A fitted model's guesses for materials that may not exist (not calculations)

amorphous Si₅₇Ga₂₇Ge₁₆ / ML-r2SCAN+rVV10 (remark: a learned potential made the glass) / Young's modulus E: 98 GPa
Y₃GaO₆ [Cmc2₁, no. 36] / ML-r2SCAN / electronic contribution to the dielectric constant: 3.85
ZnNiIrIn [F4̄3m, no. 216] / ML-r2SCAN / ħω_p: 5.69 eV
amorphous TiO₂–Ta₂O₅–TeO₂ (60.9 mol% TiO₂, 24.2 mol% Ta₂O₅, 14.9 mol% TeO₂) / ML-r2SCAN (remark: a learned potential made the glass) / total dielectric constant (electronic + ionic): 23.5
Ta4Al6CuTc10C2 [P-31m] / ML-r2SCAN (remark: without LO-TO splitting) / maximum zone-center phonon frequency (no LO-TO splitting): 639 1/cm
Ca₃Cu₄As₂ [C2/m, no. 12] / ML-r2SCAN / ħω_p: 3.05 eV
YAu/Si (001) Schottky contact, with segregated B / ML-r2SCAN with HSE06 band edges (remark: this method failed a lab check) / Schottky barrier Φn: 0.20 eV
a-SiO₂/a-HfO₂ interface with Lu–Ti oxide interlayer (cation ratio 50:50, total cation dose 3.6×10¹⁴ cm⁻²) / ML-r2SCAN (remark: a learned potential made the glass; this method failed a lab check; the HfO2 is largely crystalline) / threshold voltage shift: -0.091 V
YPdP [P63/mmc] / ML-r2SCAN / predicted band-gap energy: 0.00 eV
B-type pentoxide-structured Nb₂O₅ (111)–TiAl (101) interface / ML-r2SCAN+rVV10 with HSE06 band edges / Schottky barrier Φn: 0.26 eV
La₂ICl₅ [Pm, no. 6] / ML-r2SCAN+rVV10 / ΔHf: -2.67 eV per atom
Y₂Be₃B₆O₁₅ [Cc, no. 9], Cs interstitial (Csᵢ) / an ML model of the study of a defect (r2SCAN, against HSE06's band edges, with one trapped carrier's self-interaction removed) (remark: further charges may be stable) / E_form (mid-gap Fermi level, growth conditions favoring the defect): 6.34 eV
ErMnZn [Imma], (013) surface / ML-r2SCAN / surface energy per unit area: 1.40 J m-2
fluorite-structured ThO₂ (110)–Pb (001) interface / ML-r2SCAN+rVV10 with HSE06 band edges / Schottky barrier Φn: 3.17 eV
orthorhombic SrZrO₃ (010)/Bi₂Te₃ (0001) junction / ML-r2SCAN+rVV10 (remark: this method failed a lab check) / ideal work of separation (W_sep): 0.42 J m-2
amorphous Al₀.₆₈In₀.₁₇B₀.₁₅O₁.₃₉N₀.₀₇ / ML-r2SCAN+rVV10 (remark: a learned potential made the glass) / per-atom formation energy: -2.74 eV per atom
amorphous Sb22Se12Te59S7 / ML-r2SCAN+D3 (remark: a learned potential made the glass) / ΔE_form: 0.00 eV per atom
La₄Sb₃S [P2/c, no. 13] / ML-r2SCAN / incompressibility: 60 GPa
Ga₀.₂₅Al₀.₇₅Sb/InSb₀.₅P₀.₅, (001) orientation, at the in-plane lattice constant of In₀.₅₆₂₅Al₀.₄₃₇₅Sb / ML-HSE06 + SOC (remark: this method failed a lab check) / conduction band step from Al₀.₇₅Ga₀.₂₅Sb to InP₀.₅Sb₀.₅: -0.83 eV
AlN [P4₂/mnm, no. 136], Mg on the Al site (Mg_{Al}) / ML-HSE06 (remark: further charges may be stable) / acceptor ionization energy (0/1-): 0.77 eV
MnScO₂ [P4mm, no. 99] / ML-r2SCAN / predicted band-gap energy: 0.00 eV
MoSeS [P3̄m1, no. 164], Re on the Mo site (Re_{Mo}) / ML-r2SCAN+rVV10 with HSE06 band edges (remark: further charges may be stable) / charge-state transition level (1+/0) referenced to the VBM: 0.95 eV
Ir2P on 4H-SiC(000-1) / ML-r2SCAN with HSE06 band edges (remark: this method failed a lab check) / Schottky barrier Φn: 1.12 eV
amorphous Ga₉₀Se₁₀ / an ML model of a learned potential / density: 4.73 g cm⁻³
amorphous Si₀.₄₇Al₀.₃₇Sc₀.₁Ti₀.₀₆O₁.₄₇N₀.₂ / ML-r2SCAN (remark: a learned potential made the glass) / predicted Eg (with band tails): 2.82 eV
TiPd₃ [P6₃/mmc, no. 194], (112̄2) face / ML-r2SCAN / surface energy per unit area: 1.95 J m-2
BeSe₂ [P4̄2₁m, no. 113], (101) face / ML-r2SCAN / ionisation energy: 5.75 eV
Zr3Ga3Al [C2/m] / ML-r2SCAN+rVV10 / ΔHf: -0.68 eV per atom
Ra₅Y₈Ni₄O₂₁ [I4/m, no. 87] / ML-r2SCAN+U / predicted band-gap energy: 2.78 eV
Ti₄CBi₂ [I4/mmm, no. 139] / ML-HSE06 / predicted band-gap energy: 0.00 eV
amorphous B₅₄N₃₇Al₉ / ML-r2SCAN (remark: a learned potential made the glass) / per-atom formation energy: -1.04 eV per atom
NiInHfS3 [P-1], (03-1) surface / ML-r2SCAN / surface energy per unit area: 0.27 J m-2